Estimated by a model fitted to DFT

formula, method, remark, W_sep [J m-2]
tetragonal MoO2(101)/cubic ZrO2(110) junction, estimated r2SCAN+rVV10, this method failed a lab check: work of separation, 2.1
trigonal BeF2(01-11)/tetragonal CuInSe2(110) junction, estimated r2SCAN+rVV10, -, 0.5
hexagonal YSi2(11-20)/hexagonal Be(0001) junction, estimated r2SCAN+rVV10, -, 1.9
cubic LuS(100)/orthorhombic YFeO3(001) junction, estimated r2SCAN+rVV10, this method failed a lab check: work of separation, 2.8
Au(111) on an orthorhombic perovskite-structured NaTaO3(120) substrate, estimated r2SCAN+rVV10, this method failed a lab check: a work of adhesion's change between two substrates, 0.5
α-W(100)/α-Ta(110) junction, estimated r2SCAN+rVV10, -, 5.4
hexagonal Ta4AlC3(0001)/cubic LaRh2(100) junction, estimated r2SCAN+rVV10, -, 4.2
cubic LaPt2(111)/trigonal Ta2C(0001) junction, estimated r2SCAN+rVV10, -, 3.6
orthorhombic Pd7Se4(110)/tetragonal CuInS2(101) junction, estimated r2SCAN+rVV10, this method failed a lab check: work of separation, 1.4
Pm-3n V3Si(100) on F-43m BP(110), estimated r2SCAN+rVV10, this method failed a lab check: work of separation, 3.2
P63/mmc Hf(10-11) on P42/mnm SnO2(101), estimated r2SCAN+rVV10, this method failed a lab check: work of separation, 6.1
monoclinic CoGe(110)/bcc Cr(100) junction, estimated r2SCAN+rVV10, -, 4
cubic FeCo(110)/trigonal SiO2(01-11) junction, estimated r2SCAN+rVV10, this method failed a lab check: work of separation, 2
Pm-3m TiRu(100) on I4/mmm Sr4As2O(001), estimated r2SCAN+rVV10, this method failed a lab check: work of separation, 1.7
P6/mmm SrPd5(10-10) on Fm-3m SrS(100), estimated r2SCAN+rVV10, this method failed a lab check: work of separation, 1.3
P6222 NbSi2(0001) on Pnma Sb2Se3(100), estimated r2SCAN+rVV10, this method failed a lab check: work of separation, 1.1
Ni(001) on a MnP-structured NiGe(210) substrate, estimated r2SCAN+rVV10, "this method has passed no lab check, and failed one on pairs that react", 3.3
Im-3m Ta(110) on Cmcm HfTe5(010), estimated r2SCAN+rVV10, -, 1.8
B2 NdZn(100)/tetragonal TlInTe2(211) junction, estimated r2SCAN+rVV10, this method failed a lab check: work of separation, 1.7
hexagonal Re(10-11)/tetragonal Mo5Ge3(110) junction, estimated r2SCAN+rVV10, -, 5.2
Cu(111) on a Si-ended 312 MAX-structured Ti3SiC2(0001) substrate, estimated r2SCAN+rVV10, "this method has passed no lab check, and failed one on pairs that react", 3.4
cubic MgAu(110)/CuAu-I-type MnPt(101) junction, estimated r2SCAN+rVV10, -, 2.5
Fm-3m TbAs(100) on Cmcm Zr3AlN(001), estimated r2SCAN+rVV10, -, 2
R-3m KPrO2(0001) on Pnma SrV2O6(001), estimated r2SCAN+rVV10, -, 0.7